Output of a DFT surrogate for possibly hypothetical materials (not calculations).

Formula & Symmetry & Method & Remark & Maximum zone-center phonon frequency (no LO-TO splitting) [cm-1] \\
\hline
barium yttrium niobate & P2$_1$/c, No. 14 & ML-r2SCANh & without LO-TO splitting & 812 \\
Ba$_2$OI$_2$ & Ibam, No. 72 & ML-r2SCAN+rVV10 & without LO-TO splitting & 378 \\
ZnBO$_3$ & C2/m, No. 12 & ML-DFT (r2SCAN) & without LO-TO splitting & 1441 \\
LiScTiO$_4$ & P4$_1$22, No. 91 & ML-DFT (r2SCAN) & without LO-TO splitting & 742 \\
SrAg$_2$TiO$_4$ & Fmm2, No. 42 & ML-DFT (r2SCAN) & without LO-TO splitting & 722 \\
La$_2$ZrSe$_5$ & Pnma, No. 62 & ML-r2SCAN+rVV10 & without LO-TO splitting & 231 \\
NiPd$_7$ & Fm$\bar{3}$m, No. 225 & ML-DFT (r2SCAN) & without LO-TO splitting & 221 \\
Ba$_2$DySbO$_6$ & Fm$\bar{3}$m, No. 225 & ML-DFT (r2SCAN) & without LO-TO splitting & 774 \\
CdAsF$_7$ & P$\bar{1}$, No. 2 & ML-r2SCAN+rVV10 & without LO-TO splitting & 750 \\
EuNi$_2$B$_2$C & P6/mmm, No. 191 & ML-DFT (r2SCAN) & without LO-TO splitting & 1250 \\
Pt2Sc2O7 & Fd-3m & ML-DFT (r2SCAN) & without LO-TO splitting & 738 \\
Fe$_3$GaSe$_6$ & Cmmm, No. 65 & ML-DFT (r2SCAN) & without LO-TO splitting & 268 \\
Cr$_3$W$_7$O$_{21}$ & Cc, No. 9 & ML-r2SCAN+U & without LO-TO splitting & 869 \\
NdRuO$_3$ perovskite & - & ML-r2SCAN+U & without LO-TO splitting & 626 \\
CaCo2F6 & P-31m & ML-r2SCAN+U & without LO-TO splitting & 457 \\
Tb$_2$Au$_2$Sn & P4/mbm, No. 127 & ML-DFT (r2SCAN) & without LO-TO splitting & 153 \\
K$_2$MnP$_2$O$_7$ & P$\bar{1}$, No. 2 & ML-r2SCAN+U & without LO-TO splitting & 1183 \\
Ta$_{15}$Cr$_{21}$W$_4$C$_{33}$ & R3m, No. 160 & ML-DFT (r2SCAN) & without LO-TO splitting & 806 \\
CsY$_3$HfZr$_4$N$_9$ & P3m1, No. 156 & ML-r2SCAN+rVV10 & without LO-TO splitting & 631 \\
SrCo$_2$O$_4$ & P2$_1$/m, No. 11 & ML-r2SCAN+U & without LO-TO splitting & 647 \\
AlSiO2N & Pca21 & ML-DFT (r2SCAN) & without LO-TO splitting & 1105 \\
GeCrO$_4$ & P$\bar{4}$2$_1$m, No. 113 & ML-r2SCANh & without LO-TO splitting & 824 \\
ordered WTe$_{0.5}$Se$_{1.5}$ & P$\bar{6}$m2, No. 187 & ML-r2SCAN+rVV10 & without LO-TO splitting & 307 \\
TlBe(SiO$_3$)$_2$ & P$\bar{1}$, No. 2 & ML-DFT (r2SCAN) & without LO-TO splitting & 1140 \\